ML estimates for possibly hypothetical materials (not calculations).

* monolayer MoSSe (S side down) on Hf(0001): ML-r2SCAN+rVV10 with HSE06 band edges (remark: this method failed a lab check) n-type Schottky barrier height 0.80 eV
* Ag7Sn [P-6m2]: ML-DFT-PBEsol electrical resistivity at 300 K 6.8 uOhm cm
* face-centered cubic platinum, dilute Sb dopant: ML-DFT (r2SCAN) solution enthalpy referenced to the pure solute element -0.57 eV
* MgMn2As2 [P-3m1], (10-12) surface, from the bulk band edges: ML-hybrid DFT (HSE06) ionisation energy 4.61 eV
* hexagonal ZnScSi [#194]: ML-DFT (r2SCAN) electrical resistivity at 300 K 26.8 uOhm cm
* hexagonal NiGeTeO6 [#188], Sb dopant on a Te site: ML-r2SCAN with HSE06 band edges (remark: further charges may be stable) (0/1−) CTL above the VBM 1.16 eV
* tetragonal Ni2PtNd2 [#127]: ML-DFT (r2SCAN) electrical resistivity at 300 K 39.9 uOhm cm
* Fe2PtAl [I-4m2]: ML-DFT (r2SCAN) free-carrier plasma frequency 5.67 eV
* In(101)/Ca-terminated CaTiO3(010) stack: ML-r2SCAN+rVV10 with HSE06 band edges n-type Schottky barrier height 0.70 eV
* monolayer PbI2 on Os(0001): ML-r2SCAN+rVV10 work of adhesion W_adh for rigid separation 0.61 J/m2
* rhombohedral InPdCa2 [#160], (11-20) face: ML-RPBE hydrogen adsorption energy calculated with the RPBE functional -0.32 eV
* orthorhombic CuRuLa [#74]: ML-r2SCAN+rVV10 shear modulus G 28.1 GPa
* fcc aluminum, dilute Ir dopant: ML-DFT (r2SCAN) solution enthalpy referenced to the pure solute element -2.21 eV
* melt-quenched amorphous zirconium aluminum lead oxide (Al/(Zr+Al+Pb) = 0.13, Pb/(Zr+Al+Pb) = 0.11): ML-r2SCAN+rVV10 (remark: a learned potential made the glass) density 5.62 g/cc
* Zn4Te3S [Pmn21], S on Zn's site, in the growth that favours it most: ML-r2SCAN+rVV10 with HSE06 band edges (remark: further charges may be stable) E_form (E_F at midgap) 2.42 eV
* monolayer ZrS2 on TaN(100): ML-r2SCAN+rVV10 with HSE06 band edges (remark: this method failed a lab check) n-type Schottky barrier height 0.36 eV
* Ca3Pt4Ga2 [C2/m]: ML-DFT (r2SCAN) estimated electronic band gap 0.00 eV
* melt-quenched amorphous Si-Y-Ta-O-N (cation ratio Si:Y:Ta = 86:11:3, N/(N+O) = 0.21): ML-DFT (r2SCAN) (remark: a learned potential made the glass) estimated E_gap (incl. tail states) 3.46 eV
* orthorhombic strontium pyrotantalate (Sr2Ta2O7) [#51]: ML-PBEsol+U (remark: without LO-TO splitting) highest phonon wavenumber at q = 0 (without LO–TO splitting) 894 cm-1
* tetragonal Os3Ag15Cu3BeTi4 [#123], (102) face: ML-DFT (r2SCAN) E_surf 1.43 J/m2
* ScPd3(111) on top of SiS2(100): ML-r2SCAN+rVV10 with HSE06 band edges (remark: this method failed a lab check) n-type Schottky barrier height 1.28 eV
* KH3PO3F [P21/c]: ML-evGW0 estimated electronic band gap 10.84 eV
* single-layer WSSe (Se side down)/Rh(111) interface: ML-r2SCAN+rVV10 with HSE06 band edges (remark: this method failed a lab check) n-type Schottky barrier height 1.14 eV
* tetragonal BiSnSr2N [#123]: ML-r2SCAN+rVV10 formation enthalpy -0.73 eV per atom